According to ML-r2SCAN, Ag2CdGeSe4 in I-4 has an ε(0) of 12.
According to ML-HSE06, PbHf2O6 in P42/mnm has an ε(0) of 21.
According to ML-r2SCAN, Na4SnSb2RuO12 in P21/c has an ε(0) of 22.
According to ML-r2SCAN and r2SCAN+rVV10, In2TlNaSe4 in R-3m has an ε(0) of 27.
According to ML-r2SCAN+U and HSE06, In2NiO4 in I41/amd has an ε(0) of 10.
At the ML-r2SCAN+U and HSE06 level, AgTiO5P in C2/c shows an ε(0) of 33.
At the ML-r2SCAN and r2SCAN+rVV10 level, Cs4Rb4In4Te5Se5 in Cc shows an ε(0) of 9.
At the ML-r2SCAN and HSE06 level, LiSrTe2O7 in Ama2 shows an ε(0) of 14.
At the ML-r2SCAN and r2SCAN+rVV10 level, TaAgK2S4 in Fddd shows an ε(0) of 7.
At the ML-r2SCAN0 level, Ba3(YO3)2 in R-3c shows an ε(0) of 20.
At the ML-r2SCAN and r2SCAN+rVV10 level, In6TlNa2Br5Cl8 in Pnma shows an ε(0) of 25.
At the ML-r2SCAN+U and HSE06 level, TiP2S6 in Cm shows an ε(0) of 10.
At the ML-r2SCAN level, ScBiTe3P4S10 in P2/c shows an ε(0) of 15.
According to ML-r2SCAN, VFeO4 in I-4 has an ε(0) of 7.
At the ML-r2SCAN level, Al3In2Ag3Bi2S10 in Pna21 shows an ε(0) of 18.
According to ML-r2SCAN+D4, C12H14O2S in Pn-3 has an ε(0) of 3.6.